| formula | symmetry | case | method | remark | result |
|---|---|---|---|---|---|
| cubic InP (111)B on cubic NaI (100) | - | - | ML-r²SCAN+rVV10 | this method failed a lab check | W_sep 0.42 J/m² |
| tetragonal CaMoO4 (calcium molybdate) | I41/a, #88 | (101) facet, from the bulk band edges | ML-HSE06 | - | ionization energy 7.29 eV |
| a-Al0.5Ga0.5O0.91N0.39/4H-SiC interface | - | - | ML-r²SCAN with hybrid band edges | a learned potential made the glass; this method failed a lab check | conduction band step from 4H-SiC to Al0.5Ga0.5O0.91N0.39 -0.44 eV |
| rhombohedral In31CdP31Te | R3m, #160 | point defect La_Cd | ML-r²SCAN with HSE06 band edges | further charges may be stable | E(+/0) - E_VBM 1.29 eV |
| monoclinic Ge6TeO3S2 | C2/m, #12 | - | ML-HSE06 | - | predicted electronic band gap 0.84 eV |
| rhombohedral TiRb2TeO6 | R3, #146 | point defect Ba_Rb | ML-HSE06 | further charges may be stable | E(+/0) - E_VBM 3.46 eV |
| Zn (0001)–Mo2N (100) (anti-anatase structure) interface | - | - | ML-r²SCAN+rVV10 | this method failed a lab check | W_sep 2.21 J/m² |
| tetragonal Cd4Zn4Te3Se3S2 | P-4m2, #115 | point defect Zn_i | ML-DD-RSH-CAM | further charges may be stable | E(+/0) - E_VBM 1.81 eV |
| tetragonal SiSnIn2Al2 | P4mm, #99 | (100) facet | ML-r2SCAN | - | work function Φ 4.21 eV |
| amorphous Zn–Y–La–O (34.2 at.% Zn, 10.8 at.% Y, 1.9 at.% La and 53.2 at.% O) | - | - | ML-r²SCAN+rVV10 | a learned potential made the glass | modulus of elasticity 92 GPa |
| Hf3Si2 in contact with SiGe (001) | - | - | ML-r²SCAN with HSE06 band edges | this method failed a lab check | Schottky barrier Φ_n 0.51 eV |
| FeGeB glass (atomic ratio Fe:Ge:B = 64:8:28) | - | - | ML-r2SCAN | a learned potential made the glass; the modulus is about 15% above a fully relaxed glass's | modulus of elasticity 181 GPa |